{"formula": "amorphous Sb35As40Se25", "xc": "ML-r²SCAN+rVV10", "remark": "a learned potential made the glass", "gravimetric density [g cm⁻³]": 5.38}
{"formula": "Mn9Zn3CdCu24Bi3", "sg": "I4mm", "xc": "ML-r2SCAN", "bulk modulus K [GPa]": 107}